Ge0.875Sn0.125/Si0.96875Ge0.03125 on Si0.5Ge0.5(001) by ML-HSE06+SOC (remark: this method failed a lab check) => electron barrier from the first layer into the second -0.52 eV